Surrogate-model predictions

crystal & system & functional & result \\
\hline
diamond cubic Si & In_Si-Zn_Si pair & estimated HSE06 & Fermi-level-dependent binding energy at the conduction band's bottom -0.25 eV \\
polar orthorhombic HfO2 & C occupying one O site in the first coordination shell of interstitial Cu & estimated HSE06 & equilibrium binding energy at the host's own trapped hole's level -2.83 eV \\
4H-SiC & complex of scandium substituting for carbon and selenium replacing a silicon atom & surrogate HSE06 & reaction energy gain for Sc_C(-1) + Se_Si(+2) → Sc_C–Se_Si(+1) 2.39 eV \\
beta-Ga2O3 & Zr occupying one Ga site next to Mn at an interstitial site & ML-HSE06 & binding energy (positive if they attract) (Zr_Ga(+1) + Mn_i(+1) → Zr_Ga–Mn_i(+2)) -0.39 eV \\